Crystal; Symmetry; System; Theory; Remark; Result
glassy yttrium silicon oxynitride (Y0.92Si0.08O0.77N0.513); -; -; ML-r²SCAN with HSE06's shift; "a learned potential made the glass; this method failed a lab check"; estimated Tauc gap 3.23 eV
Tb6PtP2; P-62m; -; ML-r2SCAN; 4f levels left out; estimated band gap 0.00 eV
SrCa(CO3)2; Pmc21; -; ML-r2SCAN; -; electronic permittivity 2.68
Pt (001) bonded to ZrO2-terminated BaZrO3 (001) (cubic perovskite structure); -; -; ML-r²SCAN+rVV10; this method failed a lab check; work of separation 1.61 J/m²
AsP5; Cm; point defect Se_P; ML-HSE06; further charges may be stable; transition level above valence band (+1/0) 0.24 eV
amorphous As31Te69; -; -; ML-r²SCAN+D3; a learned potential made the glass; formation energy 0.12 eV/atom
Hf2MnN3; P63/mmc; neutral point defect v_N, N-rich limit; ML-r2SCAN; -; formation energy 2.26 eV
Ba0.5Pb0.5Hf0.5Ti0.5O3–K0.5Ag0.5NbO3 heterointerface, pseudomorphic on BaSnO3(001); -; -; an ML model of a dielectric-dependent hybrid + spin-orbit coupling; this method failed a lab check; electron barrier from the first layer into the second -1.16 eV
Mg6TiAlGa4Pd4; C2; -; ML-r2SCAN; -; shear modulus 43.3 GPa
C5H6N3LiO7; P21/m; (10-3) facet, from the bulk band edges; ML-HSE06; -; ionization potential 7.43 eV
Li2TeCl6; P321; -; ML-HSE06; -; estimated band gap 3.63 eV
NiNpF6; P-31m; -; ML-r²SCAN+U+rVV10; -; hole mass 37 m_e
K10O3I4; I4/mmm; -; ML-PBE0; -; electronic permittivity 2.70
Na2NbPN4; I-4; -; ML-DD-r²SCANH with spin-orbit coupling; -; estimated band gap 4.33 eV
ScIn5P6Au4; R3m; -; ML-r2SCAN; -; bulk modulus 70 GPa
glassy S0.41Ge0.4Si0.19; -; -; ML-HSE06; a learned potential made the glass; estimated gap without tail states 1.97 eV